Machine-learning estimates, not calculations

With ML-predicted r²SCAN+rVV10, we obtain for β′-NbRu(110)/cubic SrCl2(111) (remark: this method failed a lab check: work of separation) a work of separation of 0.8 J/m2.
With ML-predicted r²SCAN+rVV10, we obtain for Fd-3m TiW(110) [bcc (110)] on I-42d ZnGeP2(110) (remark: this method failed a lab check: work of separation) a work of separation of 3.2 J/m2.